These calculated values have been blurred a little, so none is exact

Task: estimate the approximate HSE06 result for the Sc–C complex (Sc_Si–C_i) in 4H-SiC (space group P6_3mc).
Answer: E_bind (Sc_Si[−] + C_i[0] -> (Sc_Si-C_i)[−], positive if bound) 0.33 eV

Task: estimate the approximate HSE06 result for the Ca–vacancy complex (Ca_Hf–V_O) in monoclinic HfO2 (remark: the host may rearrange around Ca_Hf–v_O(+2); a lower state of Ca_Hf–v_O(+2) may be missing; the host may rearrange around Ca_Hf(0)).
Answer: E_bind (Ca_Hf[0] + V_O[2+] -> (Ca_Hf-V_O)[2+], positive if bound) 0.96 eV